Estimates from a network trained on simulations for real and hypothetical materials:

ML-HSE run on Ag₃Si₂Ge₃P₆ (#217), copper replacing phosphorus (remark: further charges may be stable) finished: (1+/0) defect level below the bottom of the conduction band = 0.8 eV
ML-DD-RSH-CAM run on Zn₂CdF₆ (#62), indium replacing cadmium (remark: further charges may be stable) finished: (1+/0) defect level below the bottom of the conduction band = 1.2 eV
ML-r2SCAN with HSE06 band edges run on SrHf7N10 (Pc), Si on N's site (remark: further charges may be stable) finished: (1+/0) defect level below the bottom of the conduction band = 0.6 eV
ML-r2SCAN+rVV10 with HSE06 band edges run on AlSr₂GeP (#11), arsenic replacing phosphorus (remark: further charges may be stable) finished: (1+/0) defect level below the bottom of the conduction band = 0.8 eV